Estimated by a model fitted to DFT

[ML-estimated r2SCAN+rVV10] TiSi2 (111) (C49 type)–RuAl (110) interface (remark: this method has passed no lab check, and failed one on pairs that react): work of separation (WoS) = 3.76 J/m^2
[ML-estimated r2SCAN+rVV10] ZrH2 (101) (I4/mmm) on Ba5Nb4O15 (0001) (P-3m1) (remark: this method failed a lab check: work of separation): work of interfacial separation = 0.52 J/m^2
[ML-estimated r2SCAN+rVV10] Sn (100) (I4_1/amd) on ZnO (0001)A (P6_3mc) (remark: this method failed a lab check: work of separation): work of interfacial separation = 1.75 J/m^2
[ML-estimated r2SCAN+rVV10] YPt2 (110) (Fd-3m) on Nb2AlC (0001) (P6_3/mmc): work of interfacial separation = 4.43 J/m^2